Calculated results with some random noise added

formula & space group & system & functional & remark & result \\
\hline
wurtzite AlN & P6$_3$mc & pair made of a zinc-on-aluminum substitution and a zinc-on-aluminum substitution & approximate HSE06 hybrid DFT & - & acceptor ionization energy (0/-) 1.1 eV \\
cassiterite (SnO$_2$) & - & pair made of a zinc-on-tin substitution and an antimony-on-tin substitution & approximate HSE06 hybrid DFT & - & charge-state transition level (2+/+) referenced to the VBM 0.26 eV \\
HfSiO4 & I41/amd & N on O's site next to Y on Hf's site & approximate HSE06 hybrid DFT & - & acceptor ionization energy (0/-) 1.66 eV \\
CuAu-I ordered InGaAs$_2$ & - & gallium–arsenic divacancy, modeled as an ordered alloy & approximate HSE06 hybrid DFT & - & charge-state transition level (0/2-) referenced to the VBM 0.59 eV \\
monoclinic HfO$_2$ & - & pair made of a silicon-on-hafnium substitution and a niobium-on-hafnium substitution & approximate HSE06 hybrid DFT & - & charge-state transition level (2+/+) referenced to the VBM 1.13 eV \\
β-Ga$_2$O$_3$ & C2/m & pair made of an oxygen self-interstitial and an indium-on-gallium substitution & approximate HSE06 hybrid DFT & the host may rearrange around In_Ga–O_i(+2) & charge-state transition level (2+/+) referenced to the VBM 1.02 eV \\
rhombohedral perovskite LaAlO$_3$ & - & pair made of a strontium-on-lanthanum substitution and a magnesium-on-aluminum substitution & approximate HSE06 hybrid DFT & - & charge-state transition level (0/2-) referenced to the VBM 0.51 eV \\
wurtzite ZnO & - & pair made of a lithium interstitial and a nitrogen-on-oxygen substitution & approximate HSE06 hybrid DFT & N_O–Li_i(+4) may not be converged & charge-state transition level (4+/+) referenced to the VBM -0.1 eV \\